Estimates for ideal, clean interfaces

At the ML-estimated r²SCAN+rVV10 level, MoO2 (100) (P42/mnm) on TbMg (110) (Pm-3m) shows a work of separation (WoS) of 3.5 J/m2.

At the ML-estimated r²SCAN+rVV10 level, P6/mmm SrAg5(0001) on Pm-3m SmRh(110) shows a work of separation (WoS) of 2.07 J/m2.

According to ML-estimated r²SCAN+rVV10, Au (001) on top of B-ended ScB2 (0001) (aluminium diboride type) (remark: this method has passed no lab check, and failed one on pairs that react) has an interfacial cleavage energy of 3.07 J/m2.

At the ML-estimated r²SCAN+rVV10 level, BP (110) (F-43m) on Sr2PdO3 (001) (Immm) shows a work of separation (WoS) of 0.58 J/m2.

According to ML-estimated r²SCAN+rVV10, Sb (0001) on top of Al-ended Ti2AlN (0001) (211 MAX type) (remark: this method has passed no lab check, and failed one on pairs that react) has an interfacial cleavage energy of 0.89 J/m2.

At the ML-estimated r²SCAN+rVV10 level, Ir (100) (Fm-3m) on NdScO3 (001) (Pnma) (remark: this method failed a lab check: work of separation) shows a work of separation (WoS) of 2.23 J/m2.

At the ML-estimated r²SCAN+rVV10 level, Li3NbO4 (100) (I-43m) on Mg3NF3 (100) (Pm-3m) shows a work of separation (WoS) of 1.82 J/m2.

At the ML-estimated r²SCAN+rVV10 level, Ir (100) (Fm-3m) on SrP (10-10) (P-62m) (remark: this method failed a lab check: work of separation) shows a work of separation (WoS) of 3.31 J/m2.

According to ML-estimated r²SCAN+rVV10, CeO2 (111) (Fm-3m) on C (111) (Fd-3m) has a work of separation (WoS) of 2.7 J/m2.

According to ML-estimated r²SCAN+rVV10, In (110) (I4/mmm) on Ti2Se (010) (Pnnm) has a work of separation (WoS) of 2.1 J/m2.

At the ML-estimated r²SCAN+rVV10 level, CoPt (101) (P4/mmm) on CuInS2 (101) (I-42d) (remark: this method failed a lab check: work of separation) shows a work of separation (WoS) of 1.81 J/m2.

According to ML-estimated r²SCAN+rVV10, Be(0001) on Sr-ended SrZrO3(101) (orthorhombic perovskite structure) (remark: this method failed a lab check: a work of adhesion's change between two substrates) has an interfacial cleavage energy of 0.97 J/m2.